Rough figures, taken from calculations and perturbed at random.

Based on approximate HSE06, the Em (3D) for interstitial Hf (Hfᵢ) diffusion in Si (+1 charge state, unpaired electrons: 3) (remark: If the spin changes on the way, to 1 unpaired electrons, the barrier in r2SCAN could be as low as 2.18 eV; If the spin changes on the way, to 1 unpaired electrons, the barrier in HSE06 could be as low as 2.21 eV) is estimated at about 2.5 eV.
We consider Cl as an interstitial at the interface of Si on Si0.75Ge0.25(001) (1.66×10¹⁴ per cm²) (remark: the alloy is an ordered stand-in), for which the approximate r2SCAN ΔE_seg (bulk Si → interface) is about 0.00 eV.
For the metastable transition level (4+/5+) above Ev for the H interstitial neighboring a N atom occupying an O lattice site (Hᵢ–N_O) in monoclinic GaInO₄Zn (P2/m, No. 10, an ordered alloy) (remark: N_O–H_i(+5) may not be converged), the approximate r2SCAN value is 0.0 eV.
The value we adopt for the approximate HSE06 interface segregation energy with respect to a bulk-like site in In₀.₅Al₀.₅As of a substitutional Si impurity (Al or In site) at the In₀.₅Al₀.₅As/InP(001) interface (1.43×10¹⁴ per cm²) is -0.24 eV.
For Ge migration by the interstitial mechanism in Y2O3 (Ia-3, bixbyite, charge +4), approximate HSE06 gives the Em (3D) as 2.1 eV.
The value we adopt for the approximate HSE06 + SOC electron injection barrier shift of P_i in the a-Ti₀.₅₀(Si,Ge)0.50 layer of a contact to Si₀.₅Ge₀.₅ (site 3, coordination 3 Ti + 1 Ge + 3 Si, sample 10) is -0.1 eV.
For the Ev(first layer) - Ev(second layer) for the GaSb/In₀.₆₈₇₅Al₀.₃₁₂₅As₀.₈₇₅Sb₀.₁₂₅ heterojunction, pseudomorphic on GaSb(001), the approximate HSE06 + SOC value is 0.49 eV.
Method: approximate r2SCAN+rVV10; property: unrelaxed separation energy per unit area; structure: monolayer SnO on NiSi2(111); value: about 0.68 J/m^2.
System: substitutional N on the As site at the Al₀.₂₅Ga₀.₇₅As/GaAs(001) interface (1.56×10¹⁴ per cm²); functional: approximate HSE06; interface segregation energy with respect to a bulk-like site in Al₀.₂₅Ga₀.₇₅As: about -0.1 eV.
Modelling an O vacancy defect neighboring a C atom occupying an O lattice site (VO–CO) in monoclinic ordered Hf₀.₅Zr₀.₅O₂ (Pc, No. 7, an ordered alloy) (remark: the host may rearrange around C_O–v_O(+6); C_O–v_O(+6) may not be converged) with approximate HSE06, one finds that the metastable transition level (5+/6+) below Ec is about 3.11 eV.
